Provenance: each value below was estimated by a machine-learned model emulating the named method, and none was calculated or measured. Some random noise has been added.

[surrogate HSE06] The full dissociation energy (cost of separating the cluster into a vacancy and individual dopants, all neutral) for the vacancy-dopant cluster Se2P2V in Ge is 7.49 eV.
For an interface holding a sheet density of 4.3e14 P atoms per cm² between Zn(0001) and rhombohedral trifluoride-type AlF3(11-20) (remark: not checked against measurements), we find the surrogate r2SCAN relaxed work of separation (impurity left on the energetically preferred surface) to be 0.2 J/m².
The neutral-interstitial binding energy for a vacant site bordered by four Al in substitutional positions in Si (Fd-3m) with the Mo interstitial attached, according to surrogate HSE06, is 1.83 eV.
As for a single Ta interstitial at an interface site in the TiGe2 (C54)/Ge(111) stack (remark: an idealized interface), the segregation energy per atom (most stable interface position minus a position inside the semiconductor) with surrogate r2SCAN comes out at -3.19 eV.
The surrogate r2SCAN value of the segregation energy (energy change on moving the dopant from inside the semiconductor to its most stable interface site) for the Au_i defect at the buried interface of AuZn-covered Si(110) (remark: an idealized interface) is -2.25 eV.
The value we adopt for the surrogate r2SCAN+rVV10 relaxed work of separation (impurity left on the energetically preferred surface) of the Sn(100)/PtSi(111) (MnP structure) interface after the addition of 5.3 F atoms per square nanometre (remark: this method has passed no lab check, and failed one on pairs that react) is about 0.91 J/m².
If you need the interface segregation energy (lowest-energy interface site minus semiconductor bulk site) for an extra Pd atom between lattice sites at the buried interface of Lu-covered SiGe(001) (remark: an idealized interface), surrogate r2SCAN gives -2.30 eV.
Surrogate HSE06 binding energy (energy released when two neutral defects form a neutral pair) for anatase TiO2 containing F at an interstitial site and Y on the Ti sublattice as nearest neighbours: 1.3 eV.
This section concerns α-cristobalite-type SiO2(001) coated with Ag(111), with 0.40 ML of Zr at the boundary (remark: not checked against measurements), whose relaxed work of separation (cost per unit area of detaching the film, with the impurity on the more favourable face) in surrogate r2SCAN is 1.64 J/m2.
The surrogate r2SCAN value of the interface segregation energy for one Ti atom in an interstitial position at the Ge(001) face beneath a layer of La (remark: an idealized interface) is -2.94 eV.
For the segregation energy (best interface site versus semiconductor bulk, negative values favour pile-up) for Sb on a host lattice site placed at the amorphous SnO2-on-Si(001) interface (remark: an idealized interface; a learned potential made the glass), the surrogate r2SCAN value is about -0.85 eV.
For the relaxed separation work (lower of the values for leaving the impurity on the film or on the substrate) for Nb(110) deposited over a sheet density of 5.7e14 N atoms per cm² on FeB-type HfSi(210) (remark: this method has passed no lab check, and failed one on pairs that react), the surrogate r2SCAN+rVV10 value is 3.36 J/m².
Within surrogate HSE06, the defect-pair binding energy (all species neutral, positive for attraction) for a defect pair in anatase TiO2 with substitutional F on the O site next to a single Pt interstitial comes to 0.6 eV.
With the surrogate HSE06 functional, the binding energy (neutral pair relative to its separate neutral parts, positive if bound) for the nearest-neighbour configuration of a single Na interstitial and the Se_S substitutional defect in bulk 2H-WS2 works out to 0.4 eV.
For the Ca-on-Sc substitution as a nearest neighbour of an interstitial Mo atom in Sc2O3, the defect-pair binding energy (all species neutral, positive for attraction) expected from surrogate HSE06 is 4.7 eV.
Within the surrogate HSE06 approximation, the interstitial-to-cluster binding energy for the Mn interstitial bound to a complex of one vacancy and one S on adjoining lattice sites in Si (Fd-3m) (remark: all defects neutral) takes the value 3.08 eV.
